Machine-learning estimates, not calculations

Within estimated r2SCAN+rVV10, tetragonal TiAlN2(001) [rock salt (100)]/orthorhombic KAs(001) (remark: this method failed a lab check: work of separation) is found to have a W_sep of 0.4 J/m2.